Machine-learning estimates, not calculations

Kᵢ–C_Hf in polar orthorhombic HfO₂ [Pca2₁] was studied in ML-predicted DFT-HSE06, where its complex binding energy (positive if bound) for (C_Hf-Kᵢ)••• formed from C_Hf•• + Kᵢ• equals 1.02 eV. Within ML-predicted DFT-HSE06, As on Zr's site next to Ge on Zr's site in monoclinic ZrO2 [P21/c] is found to have a complex binding energy (positive if bound) for (As_Zr-Ge_Zr)′′′′′ formed from As_Zr′′′ + Ge_Zr′′ of -0.5 eV. Li_Zr–C_O in ordered Hf₀.₅Zr₀.₅O₂ [Pc] (chemically ordered alloy) was studied in estimated DFT-HSE06, where its complex binding energy (positive if bound) for (C_O-Li_Zr)• formed from C_O•••• + Li_Zr′′′ equals 4.01 eV. Within estimated DFT-HSE06, Nᵢ–Sr_Al in 2H-AlN is found to have a complex binding energy (positive if bound) for (Sr_Al-Nᵢ)•• formed from Sr_Al• + Nᵢ• of 1.61 eV. Within estimated DFT-HSE06, Zr_Ga–C_Ga in monoclinic Ga₂O₃ is found to have a complex binding energy (positive if bound) for Fermi level at the host's own trapped hole's level of -0.14 eV. Within ML-DFT-HSE06, F_Si–C_Si in Si-I is found to have a complex binding energy (positive if bound) for (C_Si-F_Si)•• formed from C_Si× + F_Si•• of 0.98 eV. Within surrogate DFT-HSE06, Ca on Ga's site next to interstitial Cr in zinc-blende GaAs [F-43m] is found to have a complex binding energy (positive if bound) for neutral pair from neutral constituents of 1.54 eV. Within ML-estimated DFT-HSE06, interstitial Cr next to interstitial H in bixbyite In2O3 [Ia-3] is found to have a complex binding energy (positive if bound) for (Crᵢ-Hᵢ)••• formed from Crᵢ•• + Hᵢ• of -0.45 eV. Within ML-estimated DFT-HSE06, F on N's site next to interstitial Be in wurtzite GaN [P63mc] is found to have a complex binding energy (positive if bound) for (F_N-Beᵢ)•••• formed from F_N•• + Beᵢ•• of -1.8 eV. Within surrogate DFT-HSE06, Ga_Al–Fe_Al in α-Al₂O₃ [R3̄c] is found to have a complex binding energy (positive if bound) for (Fe_Al-Ga_Al)′′′′ formed from Fe_Al′′ + Ga_Al′′ of -0.99 eV. Within ML-estimated DFT-HSE06, Feᵢ–Ti_Mo in 2H-MoS₂ [P6₃/mmc] is found to have a complex binding energy (positive if bound) for (Ti_Mo-Feᵢ)• formed from Ti_Mo′ + Feᵢ•• of 1.34 eV. Ti on Zn's site next to interstitial Ni in wurtzite ZnO [P63mc] was studied in surrogate DFT-HSE06, where its complex binding energy (positive if bound) for neutral pair from neutral constituents equals 0.21 eV. Within estimated DFT-HSE06, Ti_Ca–Ga_Ca in CaF₂ [Fm3̄m] is found to have a complex binding energy (positive if bound) for (Ga_Ca-Ti_Ca)′′′ formed from Ga_Ca′′ + Ti_Ca′ of 0.66 eV. Within ML-DFT-HSE06, O replacing C next to Mn replacing C in beta-carborundum is found to have a complex binding energy (positive if bound) for (Mn_C-O_C)••• formed from Mn_C• + O_C•• of -0.4 eV. Within ML-predicted DFT-HSE06, Hf_Ga–Al_Ga in InGaZnO₄ [P2/m] (chemically ordered alloy) is found to have a complex binding energy (positive if bound) for E_F at the CBM of 0.08 eV. Ge_Si–Ca_Si in beta-Si₃N₄ was studied in estimated DFT-HSE06, where its complex binding energy (positive if bound) for (Ca_Si-Ge_Si)′ formed from Ca_Si′ + Ge_Si× equals 0.09 eV. Te_N–C_O in sinoite (Si₂N₂O) was studied in estimated DFT-HSE06, where its complex binding energy (positive if bound) for (C_O-Te_N)• formed from C_O× + Te_N• equals 0.85 eV. Within ML-DFT-HSE06, Oᵢ–Cuᵢ in periclase (MgO) is found to have a complex binding energy (positive if bound) for (Cuᵢ-Oᵢ)••• formed from Cuᵢ•• + Oᵢ• of -0.05 eV. Within surrogate DFT-HSE06, Cuᵢ–V_N in c-BN is found to have a complex binding energy (positive if bound) for E_F at midgap of 1.65 eV. Oᵢ–S_O in A-type La₂O₃ was studied in ML-DFT-HSE06, where its complex binding energy (positive if bound) for neutral pair from neutral constituents equals 1.35 eV. Sr on Si's site next to a vacancy of O in alpha-quartz SiO2 [P3221] was studied in surrogate DFT-HSE06, where its complex binding energy (positive if bound) for (Sr_Si-V_O)× formed from Sr_Si× + V_O× equals 5.84 eV. Within ML-predicted DFT-HSE06, Ge_Hf–Be_Si in zircon-type HfSiO₄ is found to have a complex binding energy (positive if bound) for (Be_Si-Ge_Hf)′′′′ formed from Be_Si′′ + Ge_Hf′′ of -1.12 eV. Mnᵢ–Cu_In in CuAu-type In₀.₅Ga₀.₅As (chemically ordered alloy) was studied in estimated DFT-HSE06, where its complex binding energy (positive if bound) for (Cu_In-Mnᵢ)× formed from Cu_In′′ + Mnᵢ•• equals 1.71 eV. Within ML-predicted DFT-HSE06, Mnᵢ–Sb_Ge in diamond-cubic Ge [Fd3̄m] is found to have a complex binding energy (positive if bound) for neutral pair from neutral constituents of 0.16 eV. Within surrogate DFT-HSE06, Sc_W–N_Se in 2H-WSe₂ is found to have a complex binding energy (positive if bound) for (N_Se-Sc_W)′′ formed from N_Se′ + Sc_W′ of 0.04 eV. Cl on O's site next to Sr on Ti's site in anatase TiO2 [I41/amd] was studied in ML-estimated DFT-HSE06, where its complex binding energy (positive if bound) for neutral pair from neutral constituents equals 2.53 eV.